Cr3O8 [Pmma, orthorhombic] / ML-r2SCAN meta-GGA / cohesive energy: 4.76 eV/atom
Ba4AlSb4 [P42/nmc, tetragonal] / ML-r²SCAN+rVV10 / cohesive energy: 3.78 eV/atom
Y10Sb3Ru5 [P4/nmm, tetragonal] / ML-r2SCAN meta-GGA / cohesive energy: 5.22 eV/atom
ScTe3 [Pmn21, orthorhombic] / ML-r²SCAN+rVV10 / cohesive energy: 3.78 eV/atom